Rough figures, taken from calculations and perturbed at random

Task: estimate the approximate HSE06 result for the N_O-N_O pair in monoclinic HfO2.
Answer: neutral binding energy 1.42 eV

Task: estimate the approximate HSE06 result for the Hf_Zr substitutional defect as a nearest neighbour of a single Ti atom replacing Zr in monoclinic ZrO2.
Answer: energy of the +1/0 transition above the valence band top 0.03 eV

Task: estimate the approximate HSE06 result for the La_Zr-Ti_Hf complex in HfZrO4 in Pc (an ordered alloy).
Answer: charge-conserving binding energy for La_Zr(-1) + Ti_Hf(-1) → La_Zr–Ti_Hf(-2) -0.27 eV

Task: estimate the approximate HSE06 result for the Al_Zn-V_S pair in zinc-blende ZnS.
Answer: pair binding energy (Al_Zn(+1) + v_S(+2) → Al_Zn–v_S(+3)) -1.68 eV

Task: estimate the approximate r2SCAN result for the +1 state of mobile interstitial Ag in InP in F-43m (zinc-blende).
Answer: migration barrier (in all three dimensions) 0.37 eV

Task: estimate the approximate HSE06 result for Be substituting Sc and migrating via a Sc vacancy in charge state -4 in Sc2O3 in Ia-3 (bixbyite) (remark: The guest and the vacancy have formal charges of one sign, so they may repel, and be kept together only by the definition).
Answer: activation energy for migration (in all three dimensions) 2.73 eV

Q: What does approximate HSE06 give for Ca on Al's site next to La on Al's site in α-Al2O3 in R-3c (remark: the host may rearrange around Ca_Al–La_Al(+1))?
A: The E_C − ε(+1/0) is 7.39 eV.

Q: What does approximate HSE06 give for one O atom in place of a host C atom adjacent to the O_i defect in 4H-SiC in P63mc?
A: The energy lowering upon pairing, O_C(+2) + O_i(0) → O_C–O_i(+2) is 0.99 eV.

Task: estimate the approximate HSE06 result for the Zr-on-In substitution and the O monovacancy on neighbouring sites in bixbyite In2O3 in Ia-3.
Answer: complex binding energy with E_F at the conduction band's bottom -0.38 eV

Q: What does approximate HSE06 give for the Al_Ga substitutional defect immediately neighbouring the S_O substitutional defect in beta-Ga2O3 (remark: Al_Ga–S_O(+6) can rearrange into a lower defect; Al_Ga–S_O(+6) may not be converged; the host may rearrange around Al_Ga–S_O(+6); S_O(+4) may not be converged; the host may rearrange around S_O(+4))?
A: The charge-conserving binding energy for Al_Ga(0) + S_O(+4) + 2 h⁺ → Al_Ga–S_O(+6) is 0.63 eV.

Q: What does approximate HSE06 give for Ag on the Zn site paired with a vacancy on the Zn site in wurtzite ZnO in P63mc?
A: The charge-neutral pair binding energy is 0.37 eV.

Q: What does approximate HSE06 give for a vacancy of B next to a vacancy of N in c-BN?
A: The -1/-2 level, VBM-referenced is 2.45 eV.